Estimates only: a machine-learned model predicted what each named method would give, and no value below is a calculation or measurement. Some random noise has been added.

We consider a Mn_B-Cu_i pair in zinc blende BAs, for which the ML-HSE06 complex binding energy for neutral pair from neutral constituents (> 0 is attractive) is 2.2 eV.
Based on ML-HSE06, the Eb (neutral pair from neutral constituents, isolated defects minus complex) for a pair made of Ca replacing Zn and the Nb interstitial (Ca_Zn–Nb_i) in cubic zinc telluride (ZnTe) (F-43m, #216) is estimated at about 0.26 eV.
Result for an O atom occupying a C lattice site next to a N atom occupying a C lattice site in 4H-SiC, ML-HSE06 level, association energy for neutral pair from neutral constituents (isolated defects minus complex): about 1.6 eV.
As for a Znᵢ-Co_Zn pair in cubic ZnS, the E_b (positive = bound) for neutral defects with ML-HSE06 comes out at 1.77 eV.
[ML-HSE06] The binding energy (neutral pair from neutral constituents, energy cost of separating the pair) for a F-for-Sb substitution paired with a Br-for-Sb substitution (F_{Sb}–Br_{Sb}) in zinc-blende gallium antimonide is 1.9 eV.
This section concerns a vacancy on the oxygen sublattice complexed with arsenic incorporated on the oxygen sublattice in beta-Ga2O3 (C2/m, #12), whose binding energy of the complex (positive = bound) for neutral pair from neutral constituents in ML-HSE06 is 0.4 eV.
Next is a vacancy of Zn next to Bi on Zn's site in ZnTe (F-43m), where ML-HSE06 puts the Eb (positive means attraction) for neutral pair from neutral constituents at 2.5 eV.
Turning to a substitutional fluorine impurity at the oxygen site paired with an interstitial platinum atom in monoclinic ZrO2, the ML-HSE06 E_bind for neutral pair from neutral constituents (positive = bound) amounts to -0.1 eV.
What does ML-HSE06 give for the complex binding energy for neutral pair from neutral constituents (> 0 is attractive) of a vacancy–As defect pair (V<sub>Al</sub>–As<sub>N</sub>) in wurtzite AlN (#186)? 5.59 eV.
Evaluating the pair binding energy (neutral pair from neutral constituents, > 0 is attractive) for interstitial oxygen neighboring a molybdenum interstitial defect in beta-Ga₂O₃ with ML-HSE06 gives 3.7 eV.
For the binding energy Eb (energy released on pairing) for neutral defects of the vacancy-Sc pair (Vac_O–Scᵢ) in magnesium oxide, ML-HSE06 yields 3.47 eV.
Next is Pd_Y-Mg_Y in C-type yttrium(III) oxide, where ML-HSE06 puts the binding energy for neutral defects (energy cost of separating the pair) at 0.45 eV.
Property: binding energy (positive if they attract) (between neutral defects); system: the Ga-Zr pair (Ga_W–Zr_i) in 2H-tungsten diselenide; ML-HSE06 value: about 2.6 eV.
